Approximate values: calculated results with some random noise added.

The barrier to long-range migration in three dimensions that approximate HSE06 assigns to Mgᵢ migration in zinc-blende boron arsenide (q = +2) is 2.4 eV.
When C_Ge or C_Si at the Si₀.₇₅Ge₀.₂₅/Si(001) interface (1.69 x 10^14 cm^-2) (remark: the alloy is an ordered stand-in) is treated with approximate HSE06, the band line-up shift (Si₀.₇₅Ge₀.₂₅ minus Si) is -0.01 eV.
In approximate r2SCAN, the bulk-to-interface segregation energy ΔE_seg (InP bulk reference) associated with the Be-on-Ga or Be-on-In substitutional defect at the interface of In₀.₅Ga₀.₅As on (001) InP (0.72 x 10^14 cm^-2) is about -0.20 eV.
Approximate dielectric-dependent hybrid + SOC predicts the conduction band offset of β-Al₁.₂₅In₀.₂₅Ga₀.₅O₃ with respect to β-AlGaO₃ for a β-AlGaO₃/β-Al₁.₂₅In₀.₂₅Ga₀.₅O₃ heterostructure, coherently strained to (2̄01)-oriented β-AlGaO₃ to be about -0.03 eV.
The approximate r2SCAN energy change on moving the impurity from the interior of GaN to the interior of Al₀.₂₅Ga₀.₇₅N for the Cd-on-Al or Cd-on-Ga substitutional defect at the interface of Al₀.₂₅Ga₀.₇₅N on (0001) GaN (2.85 x 10^14 cm^-2) is -0.1 eV.
If you need the barrier to long-range migration in three dimensions for Ta migration by the interstitial mechanism in AlAs (F-43m, zinc-blende, charge +2, unpaired electrons: 3) (remark: If the spin changes on the way, to 1 unpaired electrons, the barrier in r2SCAN could be as low as 2.27 eV; If the spin changes on the way, to 1 unpaired electrons, the barrier in HSE06 could be as low as 2.34 eV), approximate HSE06 gives about 2.71 eV.
Modelling N on O's site in anatase TiO2 (I41/amd) (remark: the host may rearrange around N_O(+7); N_O(+7) may not be converged) with approximate r2SCAN, one finds that the transition level ε(+7/+5) measured from the VBM is about 0.20 eV.
Note that the approximate r2SCAN lowest energy found relative to the nearest-neighbour configuration for defects 4.54 Å apart in charge state -3 for the Al-Sr pair (Al_Hf–Sr_Hf) in m-hafnium dioxide is about 0.55 eV.
The approximate r²SCAN+rVV10 with HSE06 band edges functional places the n-type barrier height for Pm-3m FeRh(110) on Fd-3m MgAl2O4(110) (remark: this method failed a lab check: a barrier's change between two metals on one substrate) at 3.32 eV.
